Rough figures, taken from calculations and perturbed at random.

In approximate HSE06, the pairing energy for Fermi level in the middle of the gap (positive = bound) associated with the complex formed by C at the Ga position and C at the Ga position in hexagonal gallium nitride is about 1.02 eV.
The approximate PBE0 data give the (1-/0) charge transition level above the VBM for the complex formed by P at the Si position and an O interstitial in β-silicon nitride as about 2.12 eV.
If approximate r2SCAN+rVV10 with HSE06 band edges is used for monoclinic La₂Si₂O₇(011) grown on cubic PbTiO₃(110), the resulting valence band offset of La₂Si₂O₇ with respect to PbTiO₃ is -1.30 eV.
The approximate HSE06 + SOC number for the valence band offset of Hg₀.₁₈₇₅Zn₀.₈₁₂₅S with respect to In₀.₃₇₅Ga₀.₆₂₅P of the HgZnS (18.75% Hg)/InGaP (37.5% In) heterojunction grown on Hg₀.₁₈₇₅Zn₀.₈₁₂₅S(110) is about -0.8 eV.
The approximate r2SCAN+rVV10 with HSE06 band edges prediction for the valence band offset of SnSe with respect to InSe of InSe on SnSe (remark: this method failed a lab check: barrier for holes) is about 1.9 eV.
The bulk-to-site segregation energy for substitutional Se on Si site 10 (5 Ti and 4 Si neighbors) in the film of the amorphous Ti₀.₅₀Si₀.₅₀/Si contact (sample 24), according to approximate r2SCAN (VASP, relaxed), is -1.17 eV.
Approximate r2SCAN | Cu_i at the In₀.₅Al₀.₅P/In₀.₅Ga₀.₅P(001) heterointerface (impurity sheet density 1.55×10¹⁴ cm⁻²) | energy change on moving the impurity from the interior of In₀.₅Ga₀.₅P to the interior of In₀.₅Al₀.₅P | -0.28 eV
Checked the approximate r2SCAN highest saddle-point energy for solute jumps for the Fe–vacancy pair moving on the In sublattice in bixbyite indium oxide (-3 charge state, unpaired electrons: 5) and got about 1.5 eV.
The short answer is that the approximate r2SCAN highest saddle-point energy for solute jumps for the Fe–vacancy pair moving on the B sublattice in zinc-blende boron nitride (-3 charge state, unpaired electrons: 1) is about 1.6 eV.
The approximate r2SCAN (VASP, relaxed, cells: 2) number for the ΔΦBn of the boron dopant replacing silicon at site 1 of atomic plane 5 (coordinated by 4 Si) at the interface between silicon and amorphous Ti₀.₅₀Si₀.₅₀, sample 5 is about 0.9 eV.
For monolayer PdSe2 on NiAl(110) (remark: the sheet didn't stay whole), the unrelaxed W_sep expected from approximate r2SCAN+rVV10 is about 2.3 J m⁻².
With approximate r2SCAN, the energy barrier for migration within the (0 0 1) plane for Na migration by the interstitial mechanism in InGaAs2 (P-4m2, ordered zinc-blende, charge +1) is about 0.6 eV.
Question: For the complex formed by Al at the Si position and P at the Si position in zirconium silicate (ZrSiO₄) (I4₁/amd), what is the pairing energy for Al_Si¹⁻ + P_Si¹⁻ -> (Al_Si–P_Si)²⁻ (positive = bound) in approximate HSE06? Answer: about 0.0 eV.
Method: approximate r2SCAN; property: grain boundary segregation energy for the lowest-energy site; structure: N solute in hcp Co at 700 K; value: -0.6 eV.
Next is rhombohedral BaTiO₃(112̄0) grown on tetragonal Sr₂TiO₄(001), where approximate r2SCAN+rVV10 with HSE06 band edges puts the valence band offset of BaTiO₃ with respect to Sr₂TiO₄ at -1.5 eV.
